Estimates for ideal, clean interfaces

compound, method, remark, result
cubic Cu3Au (110)/fcc Au (100), ML-predicted r2SCAN+rVV10, -, work of separation per unit area 2.9 J m-2
P63/mmc Cr2AlC(10-10) on Cmcm VB(111), ML-predicted r2SCAN+rVV10, -, work of separation per unit area 3 J m-2
P63/mmc Ti(0001) on Fd-3m MgSc2S4(110), ML-predicted r2SCAN+rVV10, this method failed a lab check: work of separation, work of separation per unit area 2.2 J m-2
hexagonal WB2 (0001)/tetragonal CsAgO (101), ML-predicted r2SCAN+rVV10, this method failed a lab check: work of separation, work of separation per unit area 0.7 J m-2
cubic Ir (100)/trigonal Ta2C (10-10), ML-predicted r2SCAN+rVV10, -, work of separation per unit area 7.4 J m-2
Pb (111) coating on CuAl2-type Ta2Si (101), ML-predicted r2SCAN+rVV10, "this method has passed no lab check, and failed one on pairs that react", interface separation energy 1.9 J m-2
P4/mbm Hf3Si2(100) on Pnma GeS(001), ML-predicted r2SCAN+rVV10, this method failed a lab check: work of separation, work of separation per unit area 2.7 J m-2
monoclinic Ni3Sn4 (100)/trigonal CaZn2As2 (10-11), ML-predicted r2SCAN+rVV10, this method failed a lab check: work of separation, work of separation per unit area 1.5 J m-2
hexagonal C (0001)/orthorhombic SrZnO2 (001), ML-predicted r2SCAN+rVV10, this method failed a lab check: work of separation, work of separation per unit area 0.4 J m-2
α-Ga (100)/cubic HfN (100), ML-predicted r2SCAN+rVV10, -, work of separation per unit area 1.8 J m-2
oP10-CrB4 (100)/tetragonal Si3Ge (110) [diamond structure (100)], ML-predicted r2SCAN+rVV10, this method failed a lab check: work of separation, work of separation per unit area 4.1 J m-2
Cu (001) coating on rhombohedral trifluoride-type AlF3 (01−12), ML-predicted r2SCAN+rVV10, this method failed a lab check: a work of adhesion's change between two substrates, interface separation energy 0.4 J m-2
C15 ZrW2 (110)/tetragonal ZnGeP2 (110), ML-predicted r2SCAN+rVV10, this method failed a lab check: work of separation, work of separation per unit area 4.1 J m-2
Be (0001) coating on MnP-type PtSi (210), ML-predicted r2SCAN+rVV10, "this method has passed no lab check, and failed one on pairs that react", interface separation energy 2.2 J m-2
fcc Pd (111)/cubic ScPt3 (111), ML-predicted r2SCAN+rVV10, -, work of separation per unit area 4.2 J m-2
hexagonal V2AlC (0001)/rock-salt TbN (100), ML-predicted r2SCAN+rVV10, this method failed a lab check: work of separation, work of separation per unit area 3.2 J m-2
I4/mmm La2BiO2(101) on Pm-3m CoAl(100), ML-predicted r2SCAN+rVV10, -, work of separation per unit area 2.7 J m-2
C15 NdPt2 (110)/orthorhombic LaCrO3 (100), ML-predicted r2SCAN+rVV10, this method failed a lab check: work of separation, work of separation per unit area 2.3 J m-2
tetragonal Hf2Ge (112)/trigonal PtSe2 (0001), ML-predicted r2SCAN+rVV10, -, work of separation per unit area 2.1 J m-2
α-V3S (101)/L12 VRh3 (111), ML-predicted r2SCAN+rVV10, -, work of separation per unit area 4.1 J m-2
orthorhombic HfSi (110)/cubic Cu3TaS4 (100), ML-predicted r2SCAN+rVV10, this method failed a lab check: work of separation, work of separation per unit area 1.4 J m-2
rhombohedral NaTmS2 (10-14)/orthorhombic perovskite NaMgF3 (101), ML-predicted r2SCAN+rVV10, -, work of separation per unit area 1 J m-2
P42/mnm TaO2(110) on P63/mmc ScTe(10-11), ML-predicted r2SCAN+rVV10, -, work of separation per unit area 1.9 J m-2
I4/mcm Ir3Si(110) on R3c Ag3AsSe3(11-20), ML-predicted r2SCAN+rVV10, this method failed a lab check: work of separation, work of separation per unit area 2.3 J m-2
P4/mmm TiAl(101) on Pm-3m Mg3NF3(100), ML-predicted r2SCAN+rVV10, this method failed a lab check: work of separation, work of separation per unit area 1 J m-2
cubic SrHg (110)/rhombohedral LaAlO3 (10-14), ML-predicted r2SCAN+rVV10, this method failed a lab check: work of separation, work of separation per unit area 1.2 J m-2
cubic LaRu2 (100)/hexagonal NbB2 (0001), ML-predicted r2SCAN+rVV10, -, work of separation per unit area 4.4 J m-2
Fm-3m ScS(100) on P4/mmm FePd(101), ML-predicted r2SCAN+rVV10, -, work of separation per unit area 1.9 J m-2
hexagonal WC (11-20)/TiSi2 (010) [Fddd], ML-predicted r2SCAN+rVV10, -, work of separation per unit area 4.1 J m-2
cubic LaRh2 (111)/cuprite Cu2O (111), ML-predicted r2SCAN+rVV10, this method failed a lab check: work of separation, work of separation per unit area 2.3 J m-2
trigonal Ti2O (0001)/orthorhombic HfSi (210), ML-predicted r2SCAN+rVV10, -, work of separation per unit area 3.7 J m-2
WC-type MoP (0001)/cubic VN (100), ML-predicted r2SCAN+rVV10, -, work of separation per unit area 4 J m-2